formula, symmetry, method, result
rubidium calcium indium oxide (RbCaInO3), "Cmcm, #63", ML-r2SCAN+SOC, valence-band spin-splitting constant 0.0000 eV Å
Sc2Pt9Ag intermetallic, "P4/mmm, #123", ML-r2SCAN, reflectance at 550 nm 61.3 %
IrNiFeGa intermetallic, "I-4m2, #119", ML-r2SCAN, stiffness matrix element C44 119.7 GPa
CaSn2O5, Pbca, ML-r2SCAN+SOC, conduction-band spin-splitting coefficient α 0.0000 eV Å